At the ML-HSE06 hybrid DFT level, InN₂TiW in P3m1 shows a predicted electronic band gap of 0.00 eV.
At the ML-HSE06 hybrid DFT level, AlAuPdSb in F-43m shows a predicted electronic band gap of 0.00 eV.